Estimates for ideal, clean interfaces

estimated r²SCAN+rVV10 predicts that a NiAl(111) (Pm$\bar{3}$m)/Al(110) (Fm$\bar{3}$m) junction has an interface separation energy of 3.62 J/m2.
estimated r²SCAN+rVV10 predicts that a Sn(101) (I4$_{1}$/amd)/CuInS$_{2}$(101) (I$\bar{4}$2d) junction (remark: this method failed a lab check: work of separation) has an interface separation energy of 0.77 J/m2.
estimated r²SCAN+rVV10 gives I4/mmm HfH2(112) on P42/nmc ZrO2(001) (remark: this method failed a lab check: work of separation) an interface separation energy of 1.94 J/m2.
estimated r²SCAN+rVV10 gives a FeP$_{2}$(101) (Pnnm)/CdS(100) (F$\bar{4}$3m) junction an interface separation energy of 1.59 J/m2.
estimated r²SCAN+rVV10 gives a Ta$_{2}$B(001) (I4/mcm)/MoN(10$\bar{1}$0) (P6$_{3}$mc) junction an interface separation energy of 5.18 J/m2.
estimated r²SCAN+rVV10 predicts that I4/mmm TiAl3(001) on I4/mmm Rb2HgO2(001) (remark: this method failed a lab check: work of separation) has an interface separation energy of 0.46 J/m2.
estimated r²SCAN+rVV10 gives a Ba$_{4}$Sb$_{2}$O(001) (I4/mmm)/Mg$_{2}$Si(111) (Fm$\bar{3}$m) junction an interface separation energy of 0.82 J/m2.
estimated r²SCAN+rVV10 gives a BAs(111)B (F$\bar{4}$3m)/CrGeTe$_{3}$(0001) (R$\bar{3}$) junction an interface separation energy of 0.42 J/m2.